Rough figures, taken from calculations and perturbed at random

Vacancy-mediated Hf_B (V_B partner) in charge state -2 in zinc-blende BAs was studied in approximate HSE06 (remark: In r2SCAN the search met a form with two or more host atoms on other elements' sites, 1.5 eV under the path's top; In r2SCAN, at the lowest form, the triplet lies only +0.37 eV from the closed shell before it relaxes, and it has a path only in the smaller cell), where its activation energy for migration (in all three dimensions) equals 2.9 eV.

Interstitially diffusing Pd in the 0 charge state in Si3N4 (β-phase) was studied in approximate HSE06, where its kinetic barrier to long-range diffusion (along [0 0 1]) equals 0.61 eV.